Neural-network predictions for possibly hypothetical materials (not calculations).

ML-DFT (r2SCAN) run on Al5Pt3(10-10) slab (No. 193) finished: surface energy σ = 1.4 J/m2
ML-HSE06 + spin-orbit coupling run on interface of In0.375Ga0.625As0.4375Sb0.5625 with InxGa1−xAs (x = 0.25) grown on In0.125Al0.875Sb(001) (remark: this method failed a lab check) finished: conduction band offset Ec(In0.25Ga0.75As) − Ec(In0.375Ga0.625As0.4375Sb0.5625) = -0.3 eV
ML-DFT (r2SCAN) run on crystalline RuTa on amorphous ZrO2 with 4.5 O/nm² between them (remark: a learned potential made the glass) finished: unrelaxed work of separation = 3.5 J/m2
ML-DFT (r2SCAN) run on ZrCoIrAl (Amm2) finished: bulk modulus = 171 GPa
ML-HSE06 + spin-orbit coupling run on interface of AlSb with InxGa1−xAs (x = 0.875) grown on AlAs0.25Sb0.75(001) (remark: this method failed a lab check) finished: valence band offset Ev(AlSb) − Ev(In0.875Ga0.125As) = 0.3 eV
ML-DFT (r2SCAN) run on HfGe3 (No. 63) (remark: without LO-TO splitting) finished: highest-frequency Γ mode without LO–TO splitting = 238 1/cm
ML-r²SCAN+rVV10 run on non-crystalline ScHfTiOxNy (Sc:Hf:Ti = 44:44:12, O:N = 70:30) (remark: a learned potential made the glass) finished: formation energy per atom (E_form) = -3.1 eV/atom
ML-r²SCAN+U and HSE06 run on Tm3InS6 (No. 58) finished: static relative permittivity = 20
ML-HSE06 + spin-orbit coupling run on interface of In0.9375Al0.0625As0.75Sb0.25 with In0.6875Ga0.3125As0.5625P0.4375 grown on GaSb(110) (remark: this method failed a lab check) finished: conduction band offset Ec(In0.6875Ga0.3125As0.5625P0.4375) − Ec(In0.9375Al0.0625As0.75Sb0.25) = -0.2 eV
ML-DFT (r2SCAN) run on Li2BiSi3(0001) slab (No. 151) finished: workfunction = 3.8 eV
ML-DFT (r2SCAN) run on Sc4Pt5Al (No. 123) finished: formation energy from the elements = -1.2 eV/atom
ML-DFT (r2SCAN) run on film of Pd3Be on ZrO2 (remark: a learned potential made the glass; this method failed a lab check) finished: effective workfunction Φ_eff = 4.6 eV
ML-DFT (r2SCAN) run on film of AlCa on ZrO2 (remark: a learned potential made the glass; this method failed a lab check) finished: effective workfunction Φ_eff = 3.5 eV
ML-HSE06 + spin-orbit coupling run on Al0.5625Ga0.4375Sb/In0.375Al0.625Sb on Al0.125Ga0.875Sb(001) (remark: this method failed a lab check) finished: conduction band offset Ec(In0.375Al0.625Sb) − Ec(Al0.5625Ga0.4375Sb) = 0.0 eV
ML-r²SCAN+D3 run on non-crystalline Al0.14As0.36Te0.43S0.07 (remark: a learned potential made the glass) finished: predicted electronic gap not counting tail states = 1.2 eV
ML-DFT (r2SCAN) run on YP5O14 (No. 1) finished: formation energy from the elements = -2.5 eV/atom
ML-hybrid DFT (HSE06) run on amorphous Sb13Se55As32 (remark: a learned potential made the glass) finished: predicted electronic gap not counting tail states = 2.0 eV
ML-RPBE run on Sc3PrO6(21-31) slab (No. 148) finished: E_ads(H) from RPBE = 0.2 eV
ML-DFT (r2SCAN) run on CsEuF3(2 2 1) slab (No. 221) finished: workfunction = 2.2 eV
ML-DFT (r2SCAN) run on VPt on BAs(110) finished: interface energy E_int = 1.3 J/m2
ML-DFT (r2SCAN) run on In11Sn (P6/mmm) finished: rigidity modulus = 6 GPa
ML-r²SCAN with HSE06's shift run on non-crystalline Ga0.27Sb0.28Te0.45 (remark: a learned potential made the glass; this method failed a lab check) finished: predicted optical band gap Eg from the Tauc plot = 0.6 eV
ML-DFT (r2SCAN) run on pyrochlore KTaO3 finished: static relative permittivity = 81
ML-DFT (r2SCAN) run on ScSi on BP(110) finished: interface energy E_int = 0.6 J/m2